Estimated by a model fitted to DFT

[ML-r2SCAN+rVV10] Fd-3m C(110) on Cmc21 Rb2S3(100): work of separation (WoS) = 1.3 J/m^2
[ML-r2SCAN+rVV10] P63/mmc Ti(0001) on Pm-3m ScRh3(100): work of separation (WoS) = 6.41 J/m^2
[ML-r2SCAN+rVV10] RuO2 (101) on top of TiO2 (100) [P42/mnm] (remark: this method failed a lab check: work of separation): work of separation (WoS) = 0.65 J/m^2
[ML-r2SCAN+rVV10] LaInO3 (110) on top of MgGeN2 (010): work of separation (WoS) = 2.11 J/m^2
[ML-r2SCAN+rVV10] HfN (100) on top of ZrSiSe (001): work of separation (WoS) = 1.32 J/m^2
[ML-r2SCAN+rVV10] MgPd (111) on top of SrTiO3 (110) (remark: this method failed a lab check: work of separation): work of separation (WoS) = 1.37 J/m^2
[ML-r2SCAN+rVV10] Sm (0001) on top of Cr3C (001): work of separation (WoS) = 3.66 J/m^2
[ML-r2SCAN+rVV10] Hf2Ge (112) on top of CaI2 (0001) (remark: this method failed a lab check: work of separation): work of separation (WoS) = 0.32 J/m^2
[ML-r2SCAN+rVV10] LaCd (110) on top of tetragonal BaTiO3 (110) (remark: this method failed a lab check: work of separation): work of separation (WoS) = 2.33 J/m^2
[ML-r2SCAN+rVV10] P63/mmc Ti2AlC(0001) on Pm-3m Cu3Au(100): work of separation (WoS) = 4.38 J/m^2
[ML-r2SCAN+rVV10] Ti3Al (10-10) on top of Gd2BiO2 (101): work of separation (WoS) = 2.65 J/m^2
[ML-r2SCAN+rVV10] Pm-3m TiRu(110) on Imm2 Cu2GeTe3(121): work of separation (WoS) = 2.49 J/m^2
[ML-r2SCAN+rVV10] Im-3m W(100) on R3m MoS2(0001) (remark: this method failed a lab check: work of separation): work of separation (WoS) = 2 J/m^2
[ML-r2SCAN+rVV10] Ag (111) on top of CoGa (111): work of separation (WoS) = 2.51 J/m^2
[ML-r2SCAN+rVV10] ScS (100) on top of NaAlF4 (010) (remark: this method failed a lab check: work of separation): work of separation (WoS) = 0.26 J/m^2
[ML-r2SCAN+rVV10] CuS2 (100) on top of ScRh3 (100): work of separation (WoS) = 3.08 J/m^2
[ML-r2SCAN+rVV10] SnO2 (101) on top of KInTe2 (211): work of separation (WoS) = 0.93 J/m^2
[ML-r2SCAN+rVV10] Rh (111)/MgF2 (110) interface (remark: this method failed a lab check: a work of adhesion's change between two substrates): interfacial cleavage energy = 0.6 J/m^2
[ML-r2SCAN+rVV10] WC (10-10) on top of LaSb (100): work of separation (WoS) = 1.86 J/m^2
[ML-r2SCAN+rVV10] TaB2 (10-11) on top of Y2BiO2 (101): work of separation (WoS) = 1.35 J/m^2
[ML-r2SCAN+rVV10] Al (111) on top of Zn2PN3 (100) (remark: this method failed a lab check: work of separation): work of separation (WoS) = 1.69 J/m^2
[ML-r2SCAN+rVV10] YScO3 (001) on top of LaCrO3 (100): work of separation (WoS) = 3.27 J/m^2
[ML-r2SCAN+rVV10] LuTaO4 (010) on top of trigonal La2O3 (0001): work of separation (WoS) = 1.32 J/m^2
[ML-r2SCAN+rVV10] YB2 (10-11) on top of LaPd3 (111): work of separation (WoS) = 2.43 J/m^2